Machine-learning estimates, not calculations

monoclinic Bi2In4S9 (100)/tetragonal ThOS (001) | ML-predicted r²SCAN+rVV10 | interface separation energy 0.49 J/m^2
P213 PtAl(110) on Fm-3m GeTe(110) | ML-predicted r²SCAN+rVV10 (remark: this method failed a lab check: work of separation) | interface separation energy 1.63 J/m^2
Im-3m Nb(110) on I4/mmm Y2BiO2(103) | ML-predicted r²SCAN+rVV10 | interface separation energy 2.2 J/m^2
orthorhombic BaPd (010)/orthorhombic perovskite LaCrO3 (100) | ML-predicted r²SCAN+rVV10 (remark: this method failed a lab check: work of separation) | interface separation energy 1.14 J/m^2